Estimated by a model fitted to DFT

2H-MoS2 (P63/mmc), Mg on Mo's site next to Sn on Mo's site by estimated HSE06 (remark: shallow levels aren't counted) → E(−3/−2) - E_VBM 1.35 eV
rhombohedral LaAlO3 (R-3c), V_Al–Ti_La by ML-HSE06 (remark: shallow levels aren't counted) → E(−4/−3) - E_VBM 5.1 eV
α-Al2O3 (R-3c), Sn_Al–C_Al by ML-estimated HSE06 (remark: shallow levels aren't counted) → E(−4/−3) - E_VBM 6.58 eV
ordered Hf0.5Zr0.5O2 (Pc), Mg_Hf–Ag_Hf, an ordered alloy by ML-HSE06 (remark: shallow levels aren't counted) → E(−3/−2) - E_VBM 1.55 eV
HfO2 (Pca2_1), Mn_i–Sc_Hf by surrogate HSE06 (remark: shallow levels aren't counted) → E(+2/+3) - E_VBM 1.74 eV
zinc blende GaSb (F-43m), vanadium interstitial defect complexed with a Ni interstitial defect by ML-estimated HSE06 (remark: shallow levels aren't counted) → E(0/+1) - E_VBM 0.57 eV
3C-SiC (F-43m), Co_i–O_C by ML-HSE06 (remark: shallow levels aren't counted) → E(+2/+3) - E_VBM 0.73 eV
beta-Ga2O3, O_i–Sr_Ga by ML-estimated HSE06 (remark: shallow levels aren't counted) → E(0/+1) - E_VBM 0.84 eV
zircon-type ZrSiO4, Ga_Zr–Al_Si by ML-predicted HSE06 (remark: shallow levels aren't counted) → E(−2/−1) - E_VBM 1.3 eV
low quartz (SiO2), Cu_i–Cu_i by surrogate HSE06 (remark: shallow levels aren't counted) → E(−2/0) - E_VBM 7.12 eV
beta-Si3N4 (P63/m), As on N's site next to Nb on Si's site by surrogate HSE06 (remark: shallow levels aren't counted) → E(−1/0) - E_VBM 3.92 eV
monoclinic ZrO2 (P2_1/c), F_O–Ag_Zr by estimated HSE06 (remark: shallow levels aren't counted) → E(+1/+2) - E_VBM 0.17 eV
zinc blende ZnSe (F-43m), Zn_Se–Si_Zn by surrogate HSE06 (remark: shallow levels aren't counted) → E(+1/+2) - E_VBM 1.37 eV
h-BN (P63/mmc), Al on B's site next to interstitial O by ML-HSE06 (remark: shallow levels aren't counted) → E(0/+1) - E_VBM 0.38 eV
c-Si, Sb_Si–I_Si by estimated HSE06 (remark: shallow levels aren't counted) → E(+1/+2) - E_VBM 0.6 eV
wurtzite ZnO (P6_3mc), H_i–C_O by surrogate HSE06 (remark: shallow levels aren't counted) → E(+1/+3) - E_VBM 0.35 eV
wurtzite GaN (P6_3mc), O_i–Sr_Ga by ML-predicted HSE06 (remark: shallow levels aren't counted) → E(0/+1) - E_VBM 0.53 eV
ZnTe (F-43m), Mn_Zn–Cl_Te by surrogate HSE06 (remark: shallow levels aren't counted) → E(0/+1) - E_VBM 0.87 eV
tetragonal SrTiO3 (I4/mcm), Sc_Ti–Re_Ti by ML-HSE06 (remark: shallow levels aren't counted) → E(0/+1) - E_VBM 2.63 eV
anatase TiO2 (I4_1/amd), C_i–Se_O by surrogate HSE06 (remark: shallow levels aren't counted) → E(+2/+4) - E_VBM 2.93 eV